amorphous Mo47Nb35Zr18 by ML-r²SCAN (remark: a learned potential made the glass) => density 8.6 g/cm3
amorphous Al2O3-SnO2-In2O3-WO3 (molar ratio 25.5:35.5:16.3:22.7) by ML-r²SCAN+rVV10 (remark: a learned potential made the glass) => density 5.8 g/cm3
amorphous BaO-SiO2 (molar ratio 59:41) by ML-r²SCAN+rVV10 (remark: a learned potential made the glass) => density 4.6 g/cm3
amorphous Ge36As7Te44Se13 by ML-r²SCAN+rVV10 (remark: a learned potential made the glass) => density 5.2 g/cm3
amorphous Al0.41Hf0.36Zr0.23O0.6N0.8 by ML-r²SCAN+rVV10 (remark: a learned potential made the glass) => density 6.6 g/cm3
amorphous Se84Sn16 by ML-r²SCAN+rVV10 (remark: a learned potential made the glass) => density 4.5 g/cm3
amorphous In2O3-GeO2 (molar ratio 69.5:30.5) by ML-r²SCAN+rVV10 (remark: a learned potential made the glass) => density 6.5 g/cm3
amorphous Si57Ta43 by ML-r²SCAN (remark: a learned potential made the glass) => density 10.2 g/cm3